# Estimates from a network trained on simulations for real and hypothetical materials (not calculations)

SmHfGa2 (Fm-3m) was studied in ML-r2SCAN, where its reflectance (dip in reflectance) equals 52.7 %.

Ru₂HfGa (Fm3̄m) was studied in ML-r2SCAN, where its reflectance (dip in reflectance) equals 39.5 %.

Within ML-r2SCAN, La₂Zn (Pnma) is found to have a reflectance (dip in reflectance) of 62.8 %.

BaInBiSb (I4/mmm) was studied in ML-r2SCAN+rVV10, where its reflectance (dip in reflectance) equals 47.0 %.

Within ML-r2SCAN, CrAs4 (C2/c) is found to have a reflectance (dip in reflectance) of 42.6 %.

Within ML-r2SCAN, Mg₄AgBiAs (C2/m) is found to have a reflectance (dip in reflectance) of 39.7 %.

Ti₄TaMn₅ (P4/mmm) was studied in ML-r2SCAN, where its reflectance (dip in reflectance) equals 48.2 %.

ScRu₂Si₂ (Pmmn) was studied in ML-r2SCAN, where its reflectance (dip in reflectance) equals 42.8 %.

Within ML-r2SCAN+rVV10, Sr₂Zn₄Bi₃F₂ (I4/mmm) is found to have a reflectance (dip in reflectance) of 37.7 %.

Within ML-r2SCAN, Rh₃PbGe₂ (P6/mmm) is found to have a reflectance (dip in reflectance) of 44.8 %.

Ho2Cr3Ga3Ni (P4mm) was studied in ML-r2SCAN, where its reflectance (dip in reflectance) equals 46.0 %.

Within ML-r2SCAN, Ga₂₂Cu₅Au₃₃ (P3̄) is found to have a reflectance (dip in reflectance) of 66.1 %.

Within ML-r2SCAN, AuBi₂SO₈ (C2/m) is found to have a reflectance (dip in reflectance) of 13.2 %.

Within ML-r2SCAN, GdTi2CuSb4 (P-6m2) is found to have a reflectance (dip in reflectance) of 43.7 %.

Within ML-r2SCAN, ScAg₃Cr (Cm) is found to have a reflectance (dip in reflectance) of 46.8 %.

Within ML-r2SCAN+rVV10, CrCoSeSO (P1̄) is found to have a reflectance (dip in reflectance) of 31.7 %.

Within ML-r2SCAN, PdSbGa (F-43m) is found to have a reflectance (dip in reflectance) of 52.2 %.

Within ML-r2SCAN, CuHf₄S₈ (F4̄3m) is found to have a reflectance (dip in reflectance) of 24.5 %.

Within ML-r2SCAN+rVV10, Ba2NiN (R3m) is found to have a reflectance (dip in reflectance) of 32.9 %.

Within ML-r2SCAN, YAuZr₅ (P4/mmm) is found to have a reflectance (dip in reflectance) of 50.4 %.

Within ML-r2SCAN, CaMn₃Al₁₇Ir₉ (Fd3̄m) is found to have a reflectance (dip in reflectance) of 43.1 %.

Within ML-r2SCAN, TaMnIrPt (Pmmm) is found to have a reflectance (dip in reflectance) of 52.1 %.

ScCu₄F₂ (I4/mcm) was studied in ML-r2SCAN, where its reflectance (dip in reflectance) equals 38.7 %.

Ti₃Si (Pm3̄m) was studied in ML-r2SCAN, where its reflectance (dip in reflectance) equals 48.9 %.